Crystal & Space group & Method & Predicted direct band gap [eV] \\
\hline
InScZrSe₅ & Pc & ML-r2SCAN+rVV10 & 0.97 \\
Si₄Pd₄Se₃S₉ & P2 & ML-r2SCAN+rVV10 & 1.49 \\
Fr2MgNpInBr12 & C2/c & ML-r2SCAN+rVV10 & 0.70 \\
NaCo(SO₄)F·2H₂O & P2₁/m & ML-HSE06 & 5.34 \\
Ba₃Ra₃W₄O₁₈ & C2/m & ML-HSE06 & 4.86 \\
Cd2Zn3Se3O2 & P21 & ML-HSE06 & 1.64 \\
BeSi2As2 & I-4m2 & ML-HSE06 & 1.36 \\
C₂₈H₃₀CaN₆O₈S₂ & P-1 & ML-HSE06 & 3.42 \\